ML-r2SCAN gives the (201) surface of SrSnO3 (space group P4/mbm) (from the bulk band edges) an ionization potential of 6.03 eV.

ML-r2SCAN predicts that WO4 (space group P-43n) has an electronic part of the relative permittivity at the r²SCAN level of 4.31.

ML-PBEsol gives V2AlGe2 (space group P4/mbm) an estimated energy band gap of 0.00 eV.

ML-r2SCAN+rVV10 gives a-O0.46Sb0.27S0.27 (remark: a learned potential made the glass) an E of 33.4 GPa.

ML-r2SCAN+rVV10 with HSE06 band edges predicts that single-layer WSi2N4 supported on ZrTe2 (remark: this method failed a lab check) has a barrier height ΦBn of 2.01 eV.

ML-r2SCAN gives ZnHf2O5 (space group Cmc21) (temperature: 300) a Tr(κL)/3 of the isotopically pure material at 300 K (BTE, r2SCAN functional) of 5.2 W m-1 K-1.

ML-r2SCAN+rVV10 gives single-layer MoSi2N4 supported on Cd(0001) an unrelaxed work of separation W_sep of 0.35 J/m2.

ML-r2SCAN gives a v_N[0] center in Ti2MgN (space group P63/mmc) (N-rich limit) a ΔEf of 4.85 eV.

ML-r2SCAN+rVV10 predicts that the (100) surface of TeF4 (space group C2/m) has a surface energy of 0.20 J/m2.

ML-r2SCAN+rVV10 gives bilayer Cr(OH)2 (remark: this method failed a lab check) a work of separation W_sep of 0.701 J/m2.

ML-r2SCAN gives HgTaO3 (space group P-4n2) an estimated energy band gap of 2.82 eV.

ML-r2SCAN predicts that Ca5YGe3 (space group Cccm) has a mean linear CTE at 300 K of 15.3 ppm/°C.

ML-r2SCAN gives BaPdLa2O6 (space group P63/mcm) an estimated energy band gap of 2.28 eV.

ML-r2SCAN predicts that an isolated As solute atom in rhodium (Rh) has an enthalpy of dissolution of the solute from its elemental form of -0.21 eV.

ML-r2SCAN+rVV10 with HSE06 band edges gives single-layer PbI2 supported on Ir(100) (remark: this method failed a lab check) a barrier height ΦBn of 1.03 eV.

ML-HSE06 gives Sc6Dy2C7 (space group Fm-3m) (remark: 4f levels left out) an estimated energy band gap of 0.00 eV.

ML-r2SCAN with HSE06 band edges predicts that the AlGaN2(000-1)/VB2 interface (remark: this method failed a lab check) has a barrier height ΦBn of 1.65 eV.

ML-r2SCAN, quasi-harmonic to first order gives TlV3O8 (space group Cmcm) a r²SCAN orientation-averaged coefficient of linear thermal expansion at 300 K of 12.4 ppm/°C.

ML-HSE06 + SOC gives the Zn0.8125Cd0.1875S0.75Se0.25/In0.125Ga0.875As0.4375Sb0.5625 interface, strained to GaAs (001) (remark: this method failed a lab check) a valence band offset of Zn0.8125Cd0.1875S0.75Se0.25 with respect to In0.125Ga0.875As0.4375Sb0.5625 of -1.98 eV.

ML-r2SCAN gives Tb4AsPt3 (space group Pmm2) (remark: 4f levels left out) an estimated energy band gap of 0.00 eV.

ML-r2SCAN gives an isolated Ba solute atom in iridium (Ir) (space group Fm-3m) an enthalpy of dissolution of the solute from its elemental form of 5.51 eV.

ML-r2SCAN predicts that a dilute Mn solute in Zr (space group P63/mmc) has an enthalpy of dissolution of the solute from its elemental form of 0.36 eV.

ML-r2SCAN+rVV10 predicts that Ni3Sn4(100)/4H SiC(11-20) (remark: this method failed a lab check) has a W_sep of 2.70 J/m2.

ML-r2SCAN gives a dilute Si solute in Ag (space group P63/mmc) an enthalpy of dissolution of the solute from its elemental form of 0.79 eV.